ML estimates (not first-principles results).

1. BaCa6V4S17 (space group R-3m): ML-r2SCAN meta-GGA mh (∥ ab) 1.5 mₑ
2. thallium gallium disulfide (space group I4/mcm): ML-r²SCAN+rVV10 mh (∥ ab) 0.5 mₑ
3. FrAgMgSe₂ (francium silver magnesium selenide) (space group I4̄m2): ML-r²SCAN+rVV10 mh (∥ ab) 1.1 mₑ
4. Rb₂LiRh₃F₁₂ (rubidium lithium rhodium fluoride) (space group R3̄m): ML-r2SCAN meta-GGA mh (∥ ab) 7 mₑ